Predictions of a model fitted to DFT for possibly hypothetical materials (not calculations)

amorphous Hf93Si7 oxynitride with 50% N; ML-r²SCAN with HSE06's shift (remark: a learned potential made the glass; this method failed a lab check); predicted Eg (Tauc) 3.3 eV
glassy HfO2–ZnO (71 mol% HfO2, 29 mol% ZnO); ML-r²SCAN with HSE06's shift (remark: a learned potential made the glass; this method failed a lab check); predicted Eg (Tauc) 5.1 eV
amorphous Si65La25Hf10 oxynitride with 73% N; ML-r²SCAN with HSE06's shift (remark: a learned potential made the glass; this method failed a lab check); predicted Eg (Tauc) 3.8 eV
amorphous Si44La36Ti17Zr3 oxide; ML-r²SCAN with HSE06's shift (remark: a learned potential made the glass; this method failed a lab check); predicted Eg (Tauc) 4.6 eV
glassy Ge49As20S31 (at.%); ML-r²SCAN with HSE06's shift (remark: a learned potential made the glass; this method failed a lab check); predicted Eg (Tauc) 0.6 eV
amorphous Se37Y35B28 oxide; ML-r²SCAN with HSE06's shift (remark: a learned potential made the glass; this method failed a lab check); predicted Eg (Tauc) 4.9 eV
amorphous Ti43Mg29Nb18Si10 oxide; ML-r²SCAN with HSE06's shift (remark: a learned potential made the glass; this method failed a lab check); predicted Eg (Tauc) 4.3 eV
amorphous B41Al38La21 oxide; ML-r²SCAN with HSE06's shift (remark: a learned potential made the glass; this method failed a lab check); predicted Eg (Tauc) 6.5 eV
glassy Si0.94La0.06O0.73N0.83; ML-r²SCAN with HSE06's shift (remark: a learned potential made the glass; this method failed a lab check); predicted Eg (Tauc) 5.0 eV
glassy Ge18As15Sb16Se51 (at.%); ML-r²SCAN with HSE06's shift (remark: a learned potential made the glass; this method failed a lab check); predicted Eg (Tauc) 1.3 eV
glassy SiO2–B2O3–GeO2–MgO (60.1 mol% SiO2, 22.7 mol% B2O3, 12.3 mol% GeO2, 4.9 mol% MgO); ML-r²SCAN with HSE06's shift (remark: a learned potential made the glass; this method failed a lab check); predicted Eg (Tauc) 6.5 eV
glassy BaO–GeO2 (96 mol% BaO, 4 mol% GeO2); ML-r²SCAN with HSE06's shift (remark: a learned potential made the glass; this method failed a lab check); predicted Eg (Tauc) 3.4 eV